Properties predicted by machine learning for possibly hypothetical materials.

[ML-PBEsol + SOC] MoPd [Pmma]: resistivity at 300 K = 19 μΩ cm
[ML-r²SCAN] GaAu7Al2 [I4/mmm, No. 139], (112) surface plane: work function = 4.7 eV
[ML-HSE] Mg2SnGeP4 [I-4], Al on Ge's site (remark: further charges may be stable): transition level above valence band (0/-1) = 0.1 eV
[ML-r2SCAN with HSE06's shift] amorphous Mg0.52B0.48O0.769N0.314 (remark: a learned potential made the glass; this method failed a lab check): estimated Tauc gap = 5.0 eV
[ML-r²SCAN] Ba7V6Ru3W2O34 [C2/m, No. 12], at 300 kelvin: isotopically pure lattice thermal conductivity = 1.4 W/(m K)
[ML-r²SCAN] HgSeF6 [P-31c, No. 163], at 300 kelvin: isotopically pure lattice thermal conductivity = 0.9 W/(m K)
[ML-r²SCAN] Re [P6_3/mmc, No. 194], dilute limit of Bi doping: heat of solution from its element = 3.5 eV
[ML-r²SCAN] TlCoS2 [Cmc2_1, No. 36], (130) surface plane: surface energy = 0.2 J/m²
[ML-r²SCAN] UB4Se4 [I-4], (210) surface: surface energy = 0.5 J/m²
[ML-r2SCAN+rVV10 with HSE06 band edges] NaScO2 (0001) [R-3m]/BeS (10-10) [P6_3mc] interface, fit 2: valence offset (film less substrate) = 3.0 eV
[ML-r2SCAN+rVV10] Ca2Si (100) [Pnma]/MoS2 (0001) [P6_3/mmc] interface (remark: this method failed a lab check): work of separation = 0.7 J/m²
[ML-r2SCAN with HSE06's shift] amorphous (Ta2O5)0.415(Al2O3)0.211(MgO)0.374 (remark: a learned potential made the glass; this method failed a lab check): estimated Tauc gap = 4.9 eV
[ML-r2SCAN+rVV10 with HSE06 band edges] TiN(001) on Si3N4(0001) (β-silicon nitride structure): electron barrier = 3.4 eV
[ML-HSE] Ag2CdGeTeSe3 [Cm], Co on Ge's site (remark: further charges may be stable): transition level above valence band (0/-1) = 0.1 eV
[ML-rev-vdW-DF2] Pt11Ge6 [Amm2, No. 38]: energy of formation = -0.4 eV per atom
[ML-r²SCAN] amorphous Si0.7Al0.3O0.984N0.578 (remark: a learned potential made the glass): formation energy = -2.2 eV/atom